Q: What does ML-r2SCAN and r2SCAN+rVV10 give for orthorhombic Rb2RaAu2Se3S2 (space group Cmc21, No. 36)?
A: The static dielectric constant is 9.

Task: estimate the ML-r²SCAN result for cubic Ca3MgO4 (space group Pm-3m, No. 221).
Answer: static dielectric constant 28

Q: What does ML-r2SCAN and r2SCAN+rVV10 give for rhombohedral NaGaAtIBr4 (space group R-3m, No. 166)?
A: The static dielectric constant is 7.

Q: What does ML-r²SCAN give for BeGa2Se4 (space group I-4)?
A: The static dielectric constant is 9.